At the ML-r²SCAN+rVV10 with HSE06 band edges level, monolayer WSi2N4 on CuZn(110) (remark: this method failed a lab check) shows an n-type barrier height of 1.49 eV.

At the ML-r²SCAN+rVV10 with HSE06 band edges level, monolayer PtS2 on TiC(100) (remark: this method failed a lab check) shows an n-type barrier height of 0.72 eV.